RbPb₄(SbO₄)₃ (space group P6₃) / ML-r2SCAN+rVV10 / modulus of rigidity 25.9 GPa
Pt(001) bonded to LaAlO₃(10−10) / ML-r2SCAN+rVV10 (remark: this method failed a lab check) / work of separation (WoS) 1.30 J/m2
Zr₃Ag deposited on a-ZrO₂ / ML-DFT (r2SCAN) (remark: a learned potential made the glass) / unrelaxed work of separation 3.60 J/m2
tetragonal ZrO₂(100) covered by Heusler Co₂FeSi(111), fit 4 / ML-r2SCAN+rVV10 with HSE06 band edges (remark: this method failed a lab check) / Φ_Bn 1.67 eV